Q: What does ML-r2SCAN with HSE06's shift give for a-(Ga₂O₃)₀.₆₀₂(ZrO₂)₀.₂₄₄(HfO₂)₀.₁₃(Bi₂O₃)₀.₀₂₄ (remark: a learned potential made the glass; this method failed a lab check)?
A: The estimated Tauc optical gap is 4.21 eV.

Q: What does ML-r2SCAN meta-GGA give for diamond(110) covered by Ni₂Si?
A: The interface energy per unit area is 4.17 J m⁻².

Task: estimate the ML-r2SCAN+rVV10 result for a-(Al₂O₃)₀.₅₃₃(In₂O₃)₀.₃₇₁(SrO)₀.₀₉₅ (remark: a learned potential made the glass).
Answer: elastic modulus (E) 121 GPa

Task: estimate the ML-r2SCAN meta-GGA result for Ba₅Cr₅Po₂Te₃O₃₀ (Cc).
Answer: effective mass of electrons 23.5 mₑ

Q: What does an ML model of a dielectric-dependent hybrid + spin-orbit coupling give for the interface of β-Ga₂O₃ with β-(Al₀.₁₂₅Ga₀.₈₇₅)₂O₃ on a (010) β-AlIn₀.₂₅Ga₀.₇₅O₃ substrate (remark: this method failed a lab check)?
A: The hole barrier from the first layer into the second layer is -0.04 eV.

Task: estimate the ML-HSE06 with spin-orbit coupling where it matters, averaged at 300 K result for YAs₅O₉ (Cm).
Answer: direction-averaged hole mass from HSE06 3.3 mₑ

Task: estimate the ML-r2SCAN meta-GGA result for RbTlBr₄ (P2₁/c).
Answer: ε∞ (r2SCAN) 3.40

Task: estimate the ML-r2SCAN+U and HSE06 result for Lu₄GeMo₃O₁₄ (R3).
Answer: clamped-ion dielectric permittivity ε(∞) 5.05

Task: estimate the ML-r2SCAN meta-GGA result for a-SiO₂/(Ta,V)Ox/a-HfO₂ (Ta:V = 75:25 in the interlayer) (remark: a learned potential made the glass; this method failed a lab check; the HfO2 is largely crystalline).
Answer: threshold voltage shift ΔVth -0.285 V

Task: estimate the ML-r2SCAN+rVV10 result for a-N₅₄Si₄₆ (2.717 g/cm3) (remark: a learned potential made the glass).
Answer: elastic modulus (E) 234 GPa

Task: estimate the ML-r2SCAN meta-GGA result for a-Co₃₃Si₄₃B₅P₁₉ (at.%) (remark: a learned potential made the glass).
Answer: formation energy -0.12 eV atom⁻¹

Task: estimate the ML-r2SCAN meta-GGA result for Sc₆Ru₅Al (Immm).
Answer: unscreened plasma frequency 4.19 eV